Machine-learning estimates, not calculations

IrGe4(0001) (P3_121)/niobium diboride (0001) (P6/mmm) junction; ML-predicted r2SCAN+rVV10; work of separation 4.2 J/m^2
P63/mmc Er(0001) on Pmc21 AlGaN2(010) [wurtzite (10-10)]; ML-predicted r2SCAN+rVV10 (remark: this method failed a lab check: work of separation); work of separation 3.3 J/m^2